Neural-network predictions for real and hypothetical materials.

We ran ML-r2SCAN with HSE06 band edges on a P atom occupying a S lattice site (PS) in Sc2S3 (#2) (remark: further charges may be stable) and found that its transition level ε(0/+) measured from the VBM is 0.6 eV.
When a C monovacancy (VC) in HfZrCO6 (#15) is calculated with ML-DFT-HSE06 (remark: further charges may be stable), the transition level ε(0/+) measured from the VBM is 1.7 eV.
When a Bi-on-Mn antisite defect (BiMn) in BaMn2Bi2 (#164) is calculated with ML-DD-RSH-CAM (remark: further charges may be stable), the transition level ε(0/+) measured from the VBM is 0.5 eV.
When the P self-interstitial (P_i) in Ca3AlP3 (#14) is calculated with ML-DFT-HSE06 (remark: further charges may be stable), the transition level ε(0/+) measured from the VBM is 0.7 eV.
We ran ML-r2SCAN with HSE06 band edges on Zr on Sc's site in Ni2Sc2O7 (Fd-3m) (remark: further charges may be stable) and found that its transition level ε(0/+) measured from the VBM is 1.9 eV.
We ran ML-r2SCAN with HSE06 band edges on the F self-interstitial (F_i) in SrSnF6 (#148) (remark: further charges may be stable) and found that its transition level ε(0/+) measured from the VBM is 1.2 eV.
When the Ca self-interstitial (Ca_i) in ordered Ba0.5Ca1.5Si (#26) is calculated with ML-r2SCAN with HSE06 band edges (remark: further charges may be stable), the transition level ε(0/+) measured from the VBM is 0.7 eV.
We ran ML-DFT-HSE06 on Li at an interstitial site (Li_i) in Hf2Al2GeO9 (#73) (remark: further charges may be stable) and found that its transition level ε(0/+) measured from the VBM is 5.2 eV.
When Be on B's site in NaPbB5O9 (P21/c) is calculated with ML-DFT-HSE06 (remark: further charges may be stable), the transition level ε(0/+) measured from the VBM is 0.7 eV.
We ran ML-DFT-HSE06 on H at an interstitial site (H_i) in LaV3O9 (#12) (remark: further charges may be stable) and found that its transition level ε(0/+) measured from the VBM is 2.3 eV.
When an O atom occupying a P lattice site (OP) in Zn7P10 (#43) is calculated with ML-r2SCAN with HSE06 band edges (remark: further charges may be stable), the transition level ε(0/+) measured from the VBM is 1.6 eV.
We ran ML-DFT-HSE06 on a P atom occupying a Si lattice site (PSi) in ordered SiSe0.5S1.5 (#8) (remark: further charges may be stable) and found that its transition level ε(0/+) measured from the VBM is 1.9 eV.
When O vacancy in MgAl2O4 (Cmcm) is calculated with ML-r2SCAN with HSE06 band edges (remark: further charges may be stable), the transition level ε(0/+) measured from the VBM is 4.1 eV.
When potassium-site thulium in GdKSe2 (R-3m, rhombohedral) is calculated with ML-DD-RSH-CAM (remark: further charges may be stable; 4f levels left out), the transition level ε(0/+) measured from the VBM is 3.3 eV.
When a Bi atom occupying a Ge lattice site (BiGe) in Na2In2Ge2Te8As2S9 (#82) is calculated with ML-r2SCAN+rVV10 with HSE06 band edges (remark: further charges may be stable), the transition level ε(0/+) measured from the VBM is 0.7 eV.
We ran ML-r2SCAN+rVV10 with HSE06 band edges on a F atom occupying an O lattice site (F_O) in V2O5 (#62) (remark: further charges may be stable) and found that its transition level ε(0/+) measured from the VBM is 2.6 eV.
When a C-on-H antisite defect (CH) in C10H16O5 (#1) is calculated with ML-DD-RSH-CAM (remark: further charges may be stable), the transition level ε(0/+) measured from the VBM is 4.0 eV.
We ran ML-r2SCAN+rVV10 with HSE06 band edges on a Ga-on-Sr antisite defect (GaSr) in SrGa2Se4 (#70) (remark: further charges may be stable) and found that its transition level ε(0/+) measured from the VBM is 0.9 eV.
We ran ML-r2SCAN with HSE06 band edges on an I atom occupying a Se lattice site (ISe) in BaZn2Se3 (#71) (remark: further charges may be stable) and found that its transition level ε(0/+) measured from the VBM is 1.8 eV.
We ran ML-r2SCAN+rVV10 with HSE06 band edges on an I atom occupying an O lattice site (IO) in K4Ru2OCl10 (#139) (remark: further charges may be stable) and found that its transition level ε(0/+) measured from the VBM is 1.2 eV.
When a Cl atom occupying an O lattice site (ClO) in MgGa2O4 (#74) is calculated with ML-DFT-HSE06 (remark: further charges may be stable), the transition level ε(0/+) measured from the VBM is 4.5 eV.
When V on In's site in InVSe4 (P-1) is calculated with ML-DFT-HSE06 (remark: further charges may be stable), the transition level ε(0/+) measured from the VBM is 0.3 eV.
We ran ML-DFT-HSE06 on a Br atom occupying a Se lattice site (BrSe) in GaSe (#187) (remark: further charges may be stable) and found that its transition level ε(0/+) measured from the VBM is 1.3 eV.
We ran ML-r2SCAN with HSE06 band edges on As on Zn's site in Mg5ZnO6 (C2/m) (remark: further charges may be stable) and found that its transition level ε(0/+) measured from the VBM is 4.7 eV.
When Co on Ca's site in CaCoO2 (R-3m) is calculated with ML-DFT-HSE06 (remark: further charges may be stable), the transition level ε(0/+) measured from the VBM is 0.7 eV.
When interstitial Br in Rb2TlErBr6 (Fm-3m) is calculated with ML-r2SCAN+rVV10 with HSE06 band edges (remark: further charges may be stable; 4f levels left out), the transition level ε(0/+) measured from the VBM is 0.9 eV.
We ran ML-DFT-HSE06 on a Cl atom occupying an O lattice site (ClO) in ordered In1.5Ga0.5O3 (#148) (remark: further charges may be stable) and found that its transition level ε(0/+) measured from the VBM is 3.0 eV.
When a Se monovacancy (VSe) in InScSe3 (#162) is calculated with ML-DD-RSH-CAM (remark: further charges may be stable), the transition level ε(0/+) measured from the VBM is 1.3 eV.
We ran ML-DFT-HSE06 on a Sr atom occupying an Ag lattice site (SrAg) in stannite-type Ag2ZnGeS4 (remark: further charges may be stable) and found that its transition level ε(0/+) measured from the VBM is 1.7 eV.
When a Sn atom occupying a Bi lattice site (SnBi) in BiB3O6 (#14) is calculated with ML-r2SCAN with HSE06 band edges (remark: further charges may be stable), the transition level ε(0/+) measured from the VBM is 1.6 eV.
We ran ML-DFT-HSE06 on a Sn atom occupying a Mg lattice site (SnMg) in Mg2SbN3 (#36) (remark: further charges may be stable) and found that its transition level ε(0/+) measured from the VBM is 2.5 eV.
We ran ML-DFT-HSE06 on a Sb atom occupying a Sn lattice site (SbSn) in Cu2CdSnTe3S (#8) (remark: further charges may be stable) and found that its transition level ε(0/+) measured from the VBM is 0.4 eV.